Surrogate-model predictions

4H-SiC, one Cl atom in place of a host C atom directly beside the Be interstitial / ML-estimated HSE06 / complex binding energy, Cl_C(+3) + Be_i(0) → Cl_C–Be_i(+3): 0.66 eV
bixbyite In2O3 [Ia-3], Li_In-F_i pair / ML-estimated HSE06 / binding energy with the Fermi level at the host's own trapped hole's level: 1.05 eV
monoclinic HfO2, nearest-neighbour pair of Ag at a site normally held by Hf and Ag substituting for Hf / ML-estimated HSE06 / charge-neutral pair binding energy: 0.83 eV
α-Ge, Te_Ge-Mn_i pair / surrogate HSE06 / binding energy evaluated at mid-gap: -0.06 eV
β-Si3N4, As substituting for Si and N at an interstitial site on neighbouring sites / surrogate HSE06 / complex binding energy, As_Si(+1) + N_i(+1) → As_Si–N_i(+2): -0.91 eV
zincblende Si₀.₅Ge₀.₅, pair made of a Ru-for-Si substitution and a vanadium-for-Si substitution, alloy in an ordered configuration / ML-estimated HSE06 hybrid DFT / binding energy (positive if they attract) (Ru_Si(0) + vanadium_Si(0) → Ru_Si–vanadium_Si(0)): 0.41 eV
rutile GeO2 [P42/mnm], substitutional N on the O sublattice next to a Be atom at an interstitial site / ML-estimated HSE06 / binding energy (positive if they attract) (N_O(-1) + Be_i(+2) → N_O–Be_i(+1)): 1.86 eV
wurtzite GaN [P63mc], B on Ga's site next to Ti on Ga's site / ML-HSE06 / binding energy at E_F = the conduction band's bottom: 0.15 eV
romarchite (SnO), interstitial H atom paired with substitutional Br on the O site at nearest-neighbour distance / ML-estimated HSE06 / binding energy (Fermi level at the valence band's top): -0.14 eV
C [Fd-3m], substitutional N on the C site as a nearest neighbour of one W atom in place of a host C atom / estimated HSE06 / binding energy associated with N_C(0) + W_C(+1) → N_C–W_C(+1): 3.44 eV
elemental silicon, complex formed by interstitial vanadium and the vacancy / ML-estimated HSE06 / binding energy E_b for E_F at the CBM (energy released on pairing): 2.85 eV
periclase (MgO), 1NN complex of the C_Mg substitutional defect with one Ti atom in place of a host Mg atom / ML-HSE06 / E_B (neutral): 1.53 eV
θ-Al2O3, one Cl atom in an interstitial position and the Ga_Al substitutional defect side by side / ML-estimated HSE06 / binding energy of the pair in charge state +2: 0.1 eV
fluorite CaF2, C on Ca's site next to Y on Ca's site / ML-predicted HSE06 / binding energy (positive if they attract) (C_Ca(+3) + Y_Ca(+1) → C_Ca–Y_Ca(+4)): -0.54 eV
Si2N2O [Cmc21], Zn on Si's site next to interstitial vanadium (V, which isn't a vacancy) / surrogate HSE06 / binding energy (positive if they attract) (Zn_Si(-2) + vanadium_i(+2) → Zn_Si–vanadium_i(0)): 3.3 eV
Cu2O [Pn-3m], complex of zirconium at a copper site and an extra, interstitial chromium atom / surrogate HSE06 / binding energy of the complex formed via Zr_Cu(0) + Cr_i(0) → Zr_Cu–Cr_i(0): 0.93 eV
BN [F-43m], complex of substitutional Cl on the N sublattice and a Na_B substitution / ML-estimated HSE06 / binding energy when E_F lies at mid-gap: 3.48 eV
bixbyite Y2O3, Mg_Y-O_i complex / surrogate HSE06 / complex binding energy for total charge 0: 0.89 eV
rhombohedral LaAlO3 [R-3c], C_O-V_La complex / ML-HSE06 / binding energy in the neutral charge state: 8.65 eV
HfZrO4 [Pc], Al on Hf's site next to Mn on Zr's site, an ordered alloy / ML-HSE06 / complex binding energy with E_F at the host's own trapped hole's level: 0.33 eV
2H-WS2 [P63/mmc], single Nb atom replacing W paired with the S_W substitutional defect at nearest-neighbour distance / surrogate HSE06 / neutral binding energy: 0.2 eV
alpha-quartz SiO2 [P3221], first-neighbour pair formed by an extra F atom between lattice sites and a vacant Si site / surrogate HSE06 / binding energy for v_Si(0) + F_i(-1) → v_Si–F_i(-1): 1.7 eV
baddeleyite (ZrO2), F_O-In_Zr pair / surrogate HSE06 / pair binding energy at total charge -2: 0.75 eV
zinc-blende AlAs, Zr on the Al site beside substitutional Hf on the Al sublattice / surrogate HSE06 / pair binding energy at total charge +1: 0.2 eV
wurtzite AlN, 1NN complex of a single P atom replacing N with a single Si atom replacing Al / estimated HSE06 / binding energy for all-neutral constituents: 0.43 eV
β-Ga2O3 [C2/m], Ba_Ga-C_O complex / surrogate HSE06 / equilibrium binding energy at the host's own trapped hole's level: 0.26 eV